# Learned estimates of DFT results for possibly hypothetical materials (not calculations)

We ran ML-DFT (r2SCAN) on Ti₈ON₇ (space group Fm-3m, no. 225) and found that its energy of zero-point lattice vibrations is 73.5 meV/atom.
We ran ML-DFT (r2SCAN) on Sm₃O₃(PO₄) (space group P2₁/c, no. 14) and found that its energy of zero-point lattice vibrations is 72.3 meV/atom.
We ran ML-DFT (r2SCAN) on SrCu(CO3)F2 (space group P63/m) and found that its energy of zero-point lattice vibrations is 80 meV/atom.
We ran ML-DFT (r2SCAN) on CaYCuSe2S (space group Cmcm) and found that its energy of zero-point lattice vibrations is 28.5 meV/atom.
When CuTe (space group R-3m) is calculated with ML-r2SCAN+rVV10, the energy of zero-point lattice vibrations is 22.3 meV/atom.
When SmOBr (space group P4/nmm, no. 129) is calculated with ML-DFT (r2SCAN), the energy of zero-point lattice vibrations is 41.8 meV/atom.
We ran ML-DFT (r2SCAN) on Ba₂Sr₃Nb₆Ge₉Ru (space group P-6m2, no. 187) and found that its energy of zero-point lattice vibrations is 28.4 meV/atom.
When NbIn₃ (space group Pm-3m, no. 221) is calculated with ML-DFT (r2SCAN), the energy of zero-point lattice vibrations is 22.3 meV/atom.
When Ba₂SnSb₂ (space group Cmc2₁, no. 36) is calculated with ML-r2SCAN+rVV10, the energy of zero-point lattice vibrations is 16.4 meV/atom.
We ran ML-r2SCAN+U on Fe₂ZrO₅ (space group Cmcm, no. 63) and found that its energy of zero-point lattice vibrations is 66.2 meV/atom.
When LuMoO₄Br (space group P-1, no. 2) is calculated with ML-DFT (r2SCAN), the energy of zero-point lattice vibrations is 60.4 meV/atom.
We ran ML-r2SCAN+rVV10 on Ca₂OS (space group P4/nmm, no. 129) and found that its energy of zero-point lattice vibrations is 46.2 meV/atom.
When Ba5Sc8Be4O21 (space group I4/m) is calculated with ML-DFT (r2SCAN), the energy of zero-point lattice vibrations is 69.4 meV/atom.
We ran ML-r2SCAN+rVV10 on Sr₄Te₃S (space group P2/c, no. 13) and found that its energy of zero-point lattice vibrations is 20.5 meV/atom.
When ThGaSi (space group Imma, no. 74) is calculated with ML-DFT (r2SCAN), the energy of zero-point lattice vibrations is 31.2 meV/atom.
We ran ML-DFT (r2SCAN) on Ca₁₀Nb₇CdBi₇O₃₉ (space group P2₁/c, no. 14) and found that its energy of zero-point lattice vibrations is 57.8 meV/atom.
When Sr3TeSeS (space group R32) is calculated with ML-r2SCAN+rVV10, the energy of zero-point lattice vibrations is 23.0 meV/atom.
When YRhIn (space group P-62m, no. 189) is calculated with ML-DFT (r2SCAN), the energy of zero-point lattice vibrations is 21.7 meV/atom.
We ran ML-r2SCAN+rVV10 on BaLa2Te4 (space group I-42d) and found that its energy of zero-point lattice vibrations is 17.1 meV/atom.
We ran ML-DFT (r2SCAN) on ZnCrSbS₄ (space group Imma, no. 74) and found that its energy of zero-point lattice vibrations is 37.9 meV/atom.
When Mn₂AsO₄F₅ (space group P3, no. 143) is calculated with ML-r2SCAN+U, the energy of zero-point lattice vibrations is 65.4 meV/atom.
When NiZnPdF₆ (space group P-31c, no. 163) is calculated with ML-DFT (r2SCAN), the energy of zero-point lattice vibrations is 49.1 meV/atom.
When KNdGeS₄ (space group P2₁, no. 4) is calculated with ML-r2SCAN+rVV10, the energy of zero-point lattice vibrations is 35.8 meV/atom.
When In2Ge3Sb2 (space group R-3m) is calculated with ML-DFT (r2SCAN), the energy of zero-point lattice vibrations is 23.2 meV/atom.
We ran ML-DFT (r2SCAN) on Sr₆Bi₂PbO₁₂ (space group P-1, no. 2) and found that its energy of zero-point lattice vibrations is 45.5 meV/atom.
We ran ML-DFT (r2SCAN) on LaScAs₁₆O₄₄ (space group P2₁2₁2₁, no. 19) and found that its energy of zero-point lattice vibrations is 81 meV/atom.
When RaB2Ge2O8 (space group P21/c) is calculated with ML-DFT (r2SCAN), the energy of zero-point lattice vibrations is 93 meV/atom.
When Sr₂WO₅ (space group Cmcm, no. 63) is calculated with ML-DFT (r2SCAN), the energy of zero-point lattice vibrations is 60.7 meV/atom.
We ran ML-DFT (r2SCAN) on BeZnSi₂As₄ (space group I-4, no. 82) and found that its energy of zero-point lattice vibrations is 47.8 meV/atom.
We ran ML-r2SCAN+U on Mn₂₇SeO₅₂ (space group P-1, no. 2) and found that its energy of zero-point lattice vibrations is 77 meV/atom.
We ran ML-r2SCAN+rVV10 on GaSnSbSe (space group R3m, no. 160) and found that its energy of zero-point lattice vibrations is 23.8 meV/atom.
We ran ML-DFT (r2SCAN) on ScIrO₃ (space group R3c, no. 161) and found that its energy of zero-point lattice vibrations is 69.4 meV/atom.